Learned estimates of DFT results for real and hypothetical materials (not first-principles results)

| formula | space group | method | remark | result |
|---|---|---|---|---|
| Mo3Os on GaAs(110) | - | ML-r²SCAN | - | interfacial energy γ 1.4 J/m^2 |
| GaSb(001) with a Nb3Au overlayer | - | ML-r²SCAN | - | interfacial energy γ 0.7 J/m^2 |
| monoclinic HfMnV2Br6O2 | C2/m | ML-r2SCAN+U | without LO-TO splitting | top zone-centre optical mode 619 cm^-1 |
| orthorhombic K4Pt3 | Pnma | ML-r²SCAN | - | shear modulus G 11 GPa |